Formula; Method; Remark; Mass per unit volume [g/cm3]
amorphous Zr39Al25Si21Hf15 oxide; ML-r2SCAN+rVV10; a learned potential made the glass; 4.94
amorphous In–P–Zn–Zr–O (16.2 at.% In, 11 at.% P, 7.7 at.% Zn, 1.8 at.% Zr and 63.2 at.% O); ML-r2SCAN+rVV10; a learned potential made the glass; 5.18
amorphous Sn34As27Cu21Ga18 oxide; ML-r2SCAN+rVV10; a learned potential made the glass; 5.51
amorphous S47Zn35Ga9Te9 oxide; ML-r2SCAN+rVV10; a learned potential made the glass; 3.92
amorphous Hf–Ba–O–N (27 at.% Hf, 14.6 at.% Ba, 38 at.% O and 20.4 at.% N); ML-r2SCAN+rVV10; a learned potential made the glass; 7.77
amorphous GeAsTe (atomic ratio Ge:As:Te = 27:21:52); ML-r2SCAN+rVV10; a learned potential made the glass; 5.28
amorphous Al57Si31La12 oxide; ML-r2SCAN+rVV10; a learned potential made the glass; 3.35
amorphous Al–Si–Hf–Nb–O (17.6 at.% Al, 9 at.% Si, 6.8 at.% Hf, 2.5 at.% Nb and 64.2 at.% O); ML-r2SCAN+rVV10; a learned potential made the glass; 4.39
amorphous Ti80Nb11Mo9 oxide; ML-r2SCAN+rVV10; a learned potential made the glass; 4.19
amorphous BaCo (atomic ratio Ba:Co = 62:38); ML-r2SCAN; a learned potential made the glass; 4.87
amorphous Zr69Sr19Sc12 oxynitride with 49% N; ML-r2SCAN+rVV10; a learned potential made the glass; 5.07
amorphous Hf–Ba–O–N (31.5 at.% Hf, 4.3 at.% Ba, 57.7 at.% O and 6.4 at.% N); ML-r2SCAN+rVV10; a learned potential made the glass; 8.93
amorphous GeAsSe (atomic ratio Ge:As:Se = 46:9:45); ML-r2SCAN+rVV10; a learned potential made the glass; 4.75
amorphous Ge–Al–Mg–Si–O (19.6 at.% Ge, 7 at.% Al, 7.4 at.% Mg, 3 at.% Si and 63 at.% O); ML-r2SCAN+rVV10; a learned potential made the glass; 3.77
amorphous InAsTe (atomic ratio In:As:Te = 26:27:47); ML-r2SCAN+rVV10; a learned potential made the glass; 5.61
amorphous Ge47Sn13Te20Se20; ML-r2SCAN+rVV10; a learned potential made the glass; 5.42